# ML estimates for real and hypothetical materials (not simulated directly)

Q: What does ML-r2SCAN+rVV10 with HSE06 band edges give for the interface between Be(0001) and β-gallia-type Ga<sub>2</sub>O<sub>3</sub>(100)?
A: The Schottky barrier to the conduction band is 0.5 eV.

Task: estimate the ML-r2SCAN+rVV10 with HSE06 band edges result for the interface between Ni(001) and Li<sub>3</sub>PO<sub>4</sub>(110).
Answer: Schottky barrier to the conduction band 4.4 eV

Task: estimate the ML-r2SCAN+rVV10 with HSE06 band edges result for the interface between TiN(001) and Li<sub>2</sub>CO<sub>3</sub>(001).
Answer: Schottky barrier to the conduction band 2.0 eV

Task: estimate the ML-r2SCAN+rVV10 with HSE06 band edges result for the interface between Zn(0001) and SrMoO<sub>4</sub>(112).
Answer: Schottky barrier to the conduction band 1.0 eV

Q: What does ML-r2SCAN+rVV10 with HSE06 band edges give for the interface between Ru(0001) and SrO-ended SrTiO<sub>3</sub>(001)?
A: The Schottky barrier to the conduction band is 1.3 eV.

Q: What does ML-r2SCAN+rVV10 with HSE06 band edges give for the interface between Rh(111) and LiGaO<sub>2</sub>(100)?
A: The Schottky barrier to the conduction band is 2.0 eV.

Q: What does ML-r2SCAN+rVV10 with HSE06 band edges give for the interface between Bi(0001) and BaWO<sub>4</sub>(101)?
A: The Schottky barrier to the conduction band is 3.3 eV.

Task: estimate the ML-r2SCAN+rVV10 with HSE06 band edges result for the interface between In(101) and Li<sub>2</sub>CO<sub>3</sub>(001).
Answer: Schottky barrier to the conduction band 3.3 eV

Q: What does ML-r2SCAN+rVV10 with HSE06 band edges give for the interface between Al(001) and Sr<sub>2</sub>TiO<sub>4</sub>(001)?
A: The Schottky barrier to the conduction band is -0.2 eV.

Q: What does ML-r2SCAN+rVV10 with HSE06 band edges give for the interface between RuAl(110) and SrMoO<sub>4</sub>(112)?
A: The Schottky barrier to the conduction band is 1.0 eV.

Q: What does ML-r2SCAN+rVV10 with HSE06 band edges give for the interface between Ru(0001) and Si<sub>2</sub>N<sub>2</sub>O(010)?
A: The Schottky barrier to the conduction band is 4.3 eV.

Q: What does ML-r2SCAN+rVV10 with HSE06 band edges give for K(110) on LiF(001) (rock salt structure)?
A: The Schottky barrier to the conduction band is 4.2 eV.